| crystal | space group | system | theory | result |
|---|---|---|---|---|
| Co24GaGe7 | No. 174 | - | ML-r2SCAN | intrinsic resistivity at 300 K 48 uOhm cm |
| Ti3Ru5 | No. 25 | (001) face | ML-r²SCAN+rVV10 | surface formation energy 2.9 J/m2 |